the In0.375Ga0.625P0.125Sb0.875/Hg0.6875Mg0.3125S interface, coherently strained to (001)-oriented GaAs was studied in ML-HSE06 + spin-orbit coupling (remark: this method failed a lab check), where its hole barrier from the first layer into the second equals 1.88 eV.
Within ML-HSE06 + spin-orbit coupling, Zn0.3125Cd0.6875Te/Hg0.5Cd0.5S0.125Te0.875 on GaSb(001) (remark: this method failed a lab check) is found to have a hole barrier from the first layer into the second of -0.19 eV.
Within ML-HSE06 + spin-orbit coupling, Cd0.0625Zn0.9375O/In0.25Al0.125Ga0.625N on GaN(0001) (remark: this method failed a lab check) is found to have a hole barrier from the first layer into the second of -0.02 eV.
the In0.125Al0.6875Ga0.1875Sb/GaAs0.3125P0.6875 interface, coherently strained to (001)-oriented GaAs was studied in ML-HSE06 + spin-orbit coupling (remark: this method failed a lab check), where its hole barrier from the first layer into the second equals 1.05 eV.
Within ML-HSE06 + spin-orbit coupling, the AlSb/In0.0625Al0.5625Ga0.375Sb interface, coherently strained to (001)-oriented AlAs0.25Sb0.75 (remark: this method failed a lab check) is found to have a hole barrier from the first layer into the second of -0.24 eV.
the Al0.9375Ga0.0625N/In0.3125Al0.4375Ga0.25N interface, coherently strained to (0001)-oriented GaN was studied in ML-HSE06 + spin-orbit coupling (remark: this method failed a lab check), where its hole barrier from the first layer into the second equals -0.61 eV.
Within ML-HSE06 + spin-orbit coupling, the Al0.625Ga0.375As0.25Sb0.75/GaAs0.125Sb0.875 interface, coherently strained to (001)-oriented GaSb (remark: this method failed a lab check) is found to have a hole barrier from the first layer into the second of -0.32 eV.
the Hg0.1875Cd0.8125S0.875Se0.125/Hg0.0625Mg0.9375S0.6875Te0.3125 interface, coherently strained to (001)-oriented ZnSe0.5625Te0.4375 was studied in ML-HSE06 + spin-orbit coupling (remark: this method failed a lab check), where its hole barrier from the first layer into the second equals -0.37 eV.
Within ML-HSE06 + spin-orbit coupling, the MgS0.875Se0.125/In0.1875Al0.8125As0.25P0.625Sb0.125 interface, coherently strained to (110)-oriented GaAs (remark: this method failed a lab check) is found to have a hole barrier from the first layer into the second of -2.19 eV.
Within ML-HSE06 + spin-orbit coupling, MgS0.1875Se0.8125/CdS0.1875Se0.8125 on InP(001) (remark: this method failed a lab check) is found to have a hole barrier from the first layer into the second of -0.86 eV.
the InP/In0.75Ga0.25As0.75P0.25 interface, coherently strained to (001)-oriented InP was studied in ML-HSE06 + spin-orbit coupling (remark: this method failed a lab check), where its hole barrier from the first layer into the second equals -0.38 eV.
the AlAs0.25Sb0.75/In0.3125Al0.6875P interface, coherently strained to (110)-oriented GaAs was studied in ML-HSE06 + spin-orbit coupling (remark: this method failed a lab check), where its hole barrier from the first layer into the second equals 1.36 eV.